Estimated by a model fitted to DFT

Calculations on TiN(001) on LaOBr(001) (matlockite structure) with estimated r2SCAN+rVV10 (remark: this method failed a lab check: a work of adhesion's change between two substrates) yield an interface separation energy of 0.43 J/m².
Calculations on cubic Co₂FeAl(111) on cubic Na₂S(111) with estimated r2SCAN+rVV10 (remark: this method failed a lab check: work of separation) yield a work of separation per unit area of 0.81 J/m².
Calculations on hexagonal Ti₂GaC(0001) on orthorhombic W₂C(010) with estimated r2SCAN+rVV10 yield a work of separation per unit area of 5.16 J/m².
With estimated r2SCAN+rVV10, we obtain for cubic YP(100) on hexagonal Ru(101̄1) a work of separation per unit area of 2.84 J/m².
With estimated r2SCAN+rVV10, we obtain for orthorhombic NbB(111) on hexagonal Ru(101̄0) a work of separation per unit area of 5.48 J/m².
Calculations on tetragonal FePd(001) on tetragonal ZnAl₂Te₄(100) with estimated r2SCAN+rVV10 (remark: this method failed a lab check: work of separation) yield a work of separation per unit area of 1.61 J/m².
With estimated r2SCAN+rVV10, we obtain for P63/m Nb3Se4(10-10) on P-4m2 AlInAs2(100) [zincblende (110)] (remark: this method failed a lab check: work of separation) a work of separation per unit area of 0.92 J/m².
With estimated r2SCAN+rVV10, we obtain for Ama2 Sr2GeSe4(100) on Fm-3m PbS(110) a work of separation per unit area of 0.63 J/m².
With estimated r2SCAN+rVV10, we obtain for P4/mmm PdHg(110) on Fd-3m Ge(110) (remark: this method failed a lab check: work of separation) a work of separation per unit area of 1.75 J/m².
Calculations on hexagonal Pt₂Ge(101̄1) on monoclinic ScNbO₄(111̄) with estimated r2SCAN+rVV10 (remark: this method failed a lab check: work of separation) yield a work of separation per unit area of 1.06 J/m².
Calculations on Sr(001) bonded to MgF₂(100) with estimated r2SCAN+rVV10 (remark: this method failed a lab check: a work of adhesion's change between two substrates) yield an interface separation energy of 0.41 J/m².
Calculations on tetragonal Zr₂Ni(110) on hexagonal BeO(101̄0) with estimated r2SCAN+rVV10 (remark: this method failed a lab check: work of separation) yield a work of separation per unit area of 2.15 J/m².
With estimated r2SCAN+rVV10, we obtain for Pb(111) bonded to LaPO₄(010) (remark: this method failed a lab check: a work of adhesion's change between two substrates) an interface separation energy of 0.34 J/m².
With estimated r2SCAN+rVV10, we obtain for cubic Cr(100) on monoclinic Al₂O₃(100) (remark: this method failed a lab check: work of separation) a work of separation per unit area of 1.28 J/m².
With estimated r2SCAN+rVV10, we obtain for cubic Nb(110) on cubic Sc₃InN(110) a work of separation per unit area of 2.39 J/m².
Calculations on hexagonal Ti(0001) on tetragonal InGaP₂(001) [zincblende (100)] with estimated r2SCAN+rVV10 (remark: this method failed a lab check: work of separation) yield a work of separation per unit area of 3.35 J/m².
Calculations on cubic CrN(100) on orthorhombic RbO(001) with estimated r2SCAN+rVV10 yield a work of separation per unit area of 0.54 J/m².
With estimated r2SCAN+rVV10, we obtain for cubic LaSe(100) on orthorhombic AlGaN₂(010) [wurtzite (10-10)] (remark: this method failed a lab check: work of separation) a work of separation per unit area of 1.47 J/m².
Calculations on rhombohedral CrCl₃(0001) on cubic Li₂Se(110) with estimated r2SCAN+rVV10 yield a work of separation per unit area of 0.19 J/m².
With estimated r2SCAN+rVV10, we obtain for P21/m HfTe3(001) on I4/mmm Pr2O2Te(101) (remark: this method failed a lab check: work of separation) a work of separation per unit area of 0.55 J/m².
With estimated r2SCAN+rVV10, we obtain for cubic HoS(100) on orthorhombic Bi₂TeO₅(100) (remark: this method failed a lab check: work of separation) a work of separation per unit area of 1.68 J/m².
With estimated r2SCAN+rVV10, we obtain for cubic YZn(111) on cubic Ag(111) a work of separation per unit area of 2.28 J/m².
With estimated r2SCAN+rVV10, we obtain for rhombohedral Mo₃Te₄(101̄1) on tetragonal SnO₂(110) (remark: this method failed a lab check: work of separation) a work of separation per unit area of 0.56 J/m².
Calculations on Pnma NiGe(101) on Fm-3m Ir(111) with estimated r2SCAN+rVV10 yield a work of separation per unit area of 4.08 J/m².